These calculated values have been blurred a little, so none is exact

1. m-hafnium oxide, vacancy-F pair ($\mathrm{V_{Hf}}$–$\mathrm{F_{O}}$): approximate HSE06 (remark: the host may rearrange around F_O–v_Hf(0); the host may rearrange around F_O–v_Hf(-1)) (0/−) thermodynamic transition level above the valence band edge 1.32 eV